At the ML-r²SCAN level, Ca2CoSbO6 [R3] shows a shear modulus of 71 GPa.
According to ML-r²SCAN, Rh3Ga2Hf3Y4 [Cmmm] has a shear modulus of 39.6 GPa.
At the ML-r²SCAN+rVV10 level, Ca10P3Sb3 [P-62m] shows a shear modulus of 34.4 GPa.
At the ML-r²SCAN level, Pd2Co13 [P-1] shows a shear modulus of 78 GPa.